Approximate values: calculated results with some random noise added.

For a system consisting of a LaOBr/MoSi2N4 heterobilayer (remark: this method failed a lab check: barrier for holes), the approximate r2SCAN+rVV10 with HSE06 band edges ΔE_v (MoSi2N4 relative to LaOBr) is about 2.2 eV.
For a system consisting of WSTe on WSeS (remark: this method failed a lab check: barrier for holes), the approximate r2SCAN+rVV10 with HSE06 band edges ΔE_v (WSeS relative to WSTe) is about -0.99 eV.
Based on approximate r2SCAN+rVV10 with HSE06 band edges, the ΔE_v (MoSe2 relative to Mo0.75W0.25S2) for Mo0.75W0.25S2 on MoSe2 (remark: this method failed a lab check: barrier for holes) is estimated at 0.9 eV.
Evaluating the ΔE_v (MoSi2N4 relative to MoSeTe) for MoSeTe on MoSi2N4 (remark: this method failed a lab check: barrier for holes) with approximate r2SCAN+rVV10 with HSE06 band edges gives -0.68 eV.
